formula & symmetry & functional & interband ε2 (0.75 eV) \\
\hline
orthorhombic LaRhAuSn$_2$ & Immm & ML-r2SCAN & 33.6 \\
tetragonal CaW$_2$Ga$_4$ & I4/mmm & ML-r2SCAN & 34.9 \\